Machine-learning estimates, not calculations

Compound; Functional; Remark; Ideal work of separation [J/m²]
hexagonal gallium nitride (0001)A/rhombohedral LiRhO₂ (0001) interface; ML-r2SCAN+rVV10; -; 2.38
Fm-3m DyH2(111) on Fm-3m NiSi2(111); ML-r2SCAN+rVV10; -; 2.59
Fm-3m VH2(111) on Pm-3m YZn(100); ML-r2SCAN+rVV10; -; 2.48
cubic ScPt (110)/cubic sodium iodide (110) interface; ML-r2SCAN+rVV10; this method failed a lab check: work of separation; 0.62
hexagonal chromium antimonide (101̄0)/cubic FeCo (110) interface; ML-r2SCAN+rVV10; -; 3.34
hexagonal tungsten carbide (112̄0)/tetragonal titanium trialuminide (101) interface; ML-r2SCAN+rVV10; -; 4.15
cubic Co₂FeAl (100)/monoclinic cobalt monogermanide (001) interface; ML-r2SCAN+rVV10; -; 4.01
Fm-3m Au(110) on Cmcm YSi(010); ML-r2SCAN+rVV10; -; 3.14
orthorhombic ditungsten carbide (010)/orthorhombic CsCuO (100) interface; ML-r2SCAN+rVV10; this method failed a lab check: work of separation; 1.58
Fm-3m K2Pt(111) on R-3c InF3(0001); ML-r2SCAN+rVV10; -; 1.05
cubic PrMg (100)/cubic thorium monotelluride (111) interface; ML-r2SCAN+rVV10; -; 1.71
cubic HoTl (110)/tetragonal Ti₃Ge (110) interface; ML-r2SCAN+rVV10; -; 2.42
hexagonal Hf₅Si₃ (101̄0)/cubic xenon (110) interface; ML-r2SCAN+rVV10; this method failed a lab check: work of separation; 0.2
hexagonal Sc₅Si₃ (101̄0)/orthorhombic Fe₃Al₂Si₄ (010) interface; ML-r2SCAN+rVV10; -; 3.2
cubic silver phosphate (100)/cubic ruthenium diselenide (100) interface; ML-r2SCAN+rVV10; -; 1.32
P42/mnm ZnF2(100) on P42/mnm ZnSb2O6(100); ML-r2SCAN+rVV10; -; 2.21
Cmcm VB(010) on Pm-3m NbO(110); ML-r2SCAN+rVV10; -; 2.59
hexagonal cobalt (101̄0)/cubic YPt₃ (110) interface; ML-r2SCAN+rVV10; -; 4.19
tetragonal iridium oxide (110)/cubic zinc sulfide (110) interface; ML-r2SCAN+rVV10; this method failed a lab check: work of separation; 1.23
tetragonal CoGa₃ (111)/hexagonal AuSn (0001) interface; ML-r2SCAN+rVV10; -; 2.24
hexagonal ThNi₂ (101̄0)/orthorhombic strontium bismuth tantalate (100) interface; ML-r2SCAN+rVV10; this method failed a lab check: work of separation; 3.22
hexagonal Zr₅Si₃ (0001)/cubic FeCo (110) interface; ML-r2SCAN+rVV10; -; 3.81
Fm-3m NiSi2(111) on Pna21 MgGeN2(100); ML-r2SCAN+rVV10; this method failed a lab check: work of separation; 2.24
cubic MgPd (110)/rhombohedral Ba₂BiSbO₆ (101̄4) interface; ML-r2SCAN+rVV10; this method failed a lab check: work of separation; 1.49